Estimates from a network trained on simulations.

Calculations on CsCl-type ThTe(100) on top of cubic ZnGa₂O₄(110) with ML-r²SCAN+rVV10 yield a dipole potential step across the interface of -0.58 eV.

With ML-r²SCAN+rVV10, we obtain for cubic LaAlO₃(110) on top of orthorhombic Ba₃P₄(010) a dipole potential step across the interface of 0.56 eV.

With ML-r²SCAN+rVV10, we obtain for L12 HfIr₃(111) on top of trigonal Sm₂O₂S(011̄1) a dipole potential step across the interface of 1.50 eV.

With ML-r²SCAN+rVV10, we obtain for fcc Au(100) on top of rocksaline MgMoN₂(101̄2) a dipole potential step across the interface of 0.71 eV.

Calculations on TaN(101̄1) (P6̄m2) on top of tetragonal Cu₂ZnSnSe₄(100) with ML-r²SCAN+rVV10 yield a dipole potential step across the interface of -0.61 eV.

With ML-r²SCAN+rVV10, we obtain for 4H SiC(0001)A on P-3m1 SrZn2P2(0001) a dipole potential step across the interface of 0.00 eV.

Calculations on Fm-3m Pt(110) on F-43m Li2AgSb(110) with ML-r²SCAN+rVV10 yield a dipole potential step across the interface of 1.43 eV.

With ML-r²SCAN+rVV10, we obtain for orthorhombic LaScO₃(001) on top of cubic ScPtSb(110) a dipole potential step across the interface of -1.04 eV.

With ML-r²SCAN+rVV10, we obtain for R-3m CdCN2(01-12) on P63mc AlN(10-10), fit 3 a dipole potential step across the interface of -0.75 eV.

Calculations on hexagonal WS₂(0001) on top of hexagonal ZnO(0001)A, fit 2 with ML-r²SCAN+rVV10 yield a dipole potential step across the interface of -0.34 eV.

Calculations on orthorhombic perovskite SrRuO₃(100) on top of tetragonal AlInP₂(112) [zincblende (110)] with ML-r²SCAN+rVV10 yield a dipole potential step across the interface of -0.47 eV.

With ML-r²SCAN+rVV10, we obtain for rhombohedral InSe(0001) on top of rock-salt MgO(100) a dipole potential step across the interface of 0.14 eV.